Machine-learning estimates, not calculations

Fm-3m Pt(100) on R-3m NaErS2(0001) by ML-estimated r2SCAN+rVV10 (remark: this method failed a lab check: work of separation) → work of interfacial separation 0.67 J m-2
Pa-3 FeS2(100) on I41/a BaMoO4(001) by ML-estimated r2SCAN+rVV10 → work of interfacial separation 1.22 J m-2
Pm-3m MgAu(100) on Fm-3m Au(110) by ML-estimated r2SCAN+rVV10 → work of interfacial separation 2.78 J m-2
P43212 Cu2S(101) on P4/nmm CaHBr(001) by ML-estimated r2SCAN+rVV10 → work of interfacial separation 0.25 J m-2
Fm-3m Al(110) on P-3m1 CaMg2As2(10-11) by ML-estimated r2SCAN+rVV10 (remark: this method failed a lab check: work of separation) → work of interfacial separation 0.88 J m-2
Im-3m Fe(110) on P4/mmm Ba2Nb5O9(001) by ML-estimated r2SCAN+rVV10 → work of interfacial separation 2.08 J m-2
Pm-3m YbIn(111) on Fm-3m Li2S(111) by ML-estimated r2SCAN+rVV10 (remark: this method failed a lab check: work of separation) → work of interfacial separation 0.7 J m-2
P4/mbm Hf3Si2(110) on P63/mmc InSe(0001) by ML-estimated r2SCAN+rVV10 (remark: this method failed a lab check: work of separation) → work of interfacial separation 2.43 J m-2
Pnma CaTiO3(010) on P63/mmc SrAgP(10-10) by ML-estimated r2SCAN+rVV10 → work of interfacial separation 0.69 J m-2
Fd-3m LaPt2(111) on Pm-3m ErMg(111) by ML-estimated r2SCAN+rVV10 → work of interfacial separation 3.13 J m-2
P6/mmm YCu5(11-21) on Pm-3m TlCl(110) by ML-estimated r2SCAN+rVV10 (remark: this method failed a lab check: work of separation) → work of interfacial separation 1.18 J m-2
Pm-3m TbMg(111) on Fd-3m Si(110) by ML-estimated r2SCAN+rVV10 (remark: this method failed a lab check: work of separation) → work of interfacial separation 2.78 J m-2
Fm-3m CoSi2(110) on P63/mcm Hf5Si3(10-10) by ML-estimated r2SCAN+rVV10 → work of interfacial separation 4.02 J m-2
Fd-3m ZrMo2(110) on Pm-3m LaZn(110) by ML-estimated r2SCAN+rVV10 → work of interfacial separation 3.15 J m-2
Pnma GdGaO3(001) on I-42d CuInS2(110) by ML-estimated r2SCAN+rVV10 → work of interfacial separation 1.32 J m-2
Pm-3m TmMg(110) on Fd-3m YPt2(100) by ML-estimated r2SCAN+rVV10 → work of interfacial separation 3.34 J m-2